Estimates for ideal, clean interfaces

Compound  Functional  Remark  Work per unit area to separate the interface into two free surfaces [J m-2]
Hf(10-10) on MgH2(110)  ML-r2SCAN+rVV10  this method failed a lab check: work of separation  2.4
BaSe(100) on CaBr2(100)  ML-r2SCAN+rVV10  -  0.2
Ni2Si(001) on monoclinic MoO2(10-1)  ML-r2SCAN+rVV10  -  2
CaTiO3(100) on AgInSe2(101)  ML-r2SCAN+rVV10  -  0.5